Machine-learning estimates, not calculations

compound	system	functional	binding energy (positive if they attract) (Fermi level at the host's own trapped hole's level) [eV]
ferroelectric orthorhombic HfO2	pair made of Mg at the Hf position and K at the Hf position	ML-HSE06	0.5